Q: What does ML-r2SCAN+U give for Cu2FeSc4AlO10 [P-6m2]?
A: The predicted band gap is 1.26 eV.